compound; space group; system; method; remark; result
InP3N6; P212121; -; ML-r2SCAN+rVV10; -; estimated energy gap 3.29 eV
SrCr(PO₄)₂; C2/m, no. 12; -; ML-r2SCAN+U and HSE06; -; static ε_r 14.0
Ca₃BeON₂; P4/mmm, no. 123; N-on-Ca antisite; ML-r2SCAN+rVV10 with HSE06 band edges; further charges may be stable; (+/0) charge transition level above the VBM 0.76 eV
LaIrSb (lanthanum iridium antimonide); P6̄2m, no. 189; neutral La vacancy defect, La-rich; ML-DFT (r2SCAN); -; ΔE_f 3.60 eV
Pa-3 MgTe2(100) on P63/mmc YCuO2(11-20); -; -; ML-r2SCAN+rVV10 with HSE06 band edges; -; barrier height for holes going from MgTe₂ to YCuO₂ 1.09 eV
C₁₂Li₈CdN₁₀S₂; Aea2, no. 41; -; ML-r2SCAN+rVV10; -; ΔH_f -0.28 eV/atom
magnesium oxide (100)/aluminum antimonide (111)A junction, fit 4; -; -; ML-r2SCAN+rVV10 with HSE06 band edges; -; barrier height for holes going from MgO to AlSb -3.97 eV
Mg₂TiCN₄ (100); C2/m, no. 12; -; ML-r2SCAN+rVV10; -; γ_surf 1.02 J/m²
Ca₄EuO(AsO₃)₃; Cm, no. 8; -; ML-DFT (r2SCAN); without LO-TO splitting; ω_max(Γ) 784 cm⁻¹
strontium bismuth tantalate (100)/Bi₂Se₃O₁₀(110) stack, fit 2; -; -; ML-r2SCAN+rVV10; this method failed a lab check; interfacial work of separation 0.75 J/m²
LiPb₂NiO₆ (lithium lead nickel oxide); P1, no. 1; -; ML-r2SCAN+U; -; hole mass 2.58 mₑ
Sr₇La₁₃SnIr₃Rh₇; R32, no. 155; -; ML-r2SCAN+rVV10; -; plasma frequency ω_p 1.84 eV
interface between YPt₂ and H-terminated diamond(100); -; -; ML-r2SCAN with HSE06 band edges; this method failed a lab check; electron barrier height 3.75 eV
Hf₃Ge₂Te₂As₂; P1, no. 1; -; ML-hybrid DFT (HSE06); -; estimated energy gap 0.00 eV
monolayer lead iodide on a nickel disilicide (110) electrode; -; -; ML-r2SCAN+rVV10 with HSE06 band edges; this method failed a lab check; electron barrier height 0.31 eV
melt-quenched amorphous Ca₀.₅₃Ta₀.₂₂Zr₀.₁₂Al₀.₁₃O₁.₅₁₅; -; -; ML-r2SCAN+rVV10; a learned potential made the glass; modulus of elasticity in tension 90 GPa
Ba3Y2As4; Pnma; -; ML-HSEsol; -; ΔH_f -1.43 eV/atom
ZnIn₂GeN₄; I4̄2m, no. 121; Al incorporated on the Zn sublattice; an ML model of the study of a defect (r2SCAN, against HSE06's band edges, with one trapped carrier's self-interaction removed); further charges may be stable; defect formation energy E_f (E_F at midgap, most favorable chemical potentials) -0.78 eV
BaSc₂S₄ (barium scandium sulfide); Cmcm, no. 63; Ba vacancy defect; ML-r2SCAN with HSE06 band edges; further charges may be stable; acceptor ionization energy (0/-) 0.40 eV
junction between BaₓSr₁₋ₓTiO₃ (x = 0.5) and BaZrₓGe₁₋ₓO₃ (x = 0.5) (substrate: LSAT(001)); -; -; an ML model of a dielectric-dependent hybrid+SOC; this method failed a lab check; barrier height for holes going from Ba₀.₅Sr₀.₅TiO₃ to BaZr₀.₅Ge₀.₅O₃ 0.59 eV
GaHg₂BSe₄; I4̄, no. 82; H at an interstitial site; an ML model of the study of a defect (r2SCAN, against HSE06's band edges); further charges may be stable; defect formation energy E_f (E_F at midgap, most favorable chemical potentials) 1.15 eV
YHgTeC₂ (010); Cmmm, no. 65; -; ML-RPBE; -; E_ads(O) from RPBE 1.67 eV
MnScMoO4; P21/m; neutral Mn vacancy, Mn-rich; ML-r2SCAN+U; -; ΔE_f 2.03 eV
melt-quenched amorphous Si₀.₇₁N₀.₁₆H₀.₁₃ (mass density 2.355 g cm⁻³); -; -; ML-r2SCAN+rVV10; a learned potential made the glass; modulus of elasticity in tension 117 GPa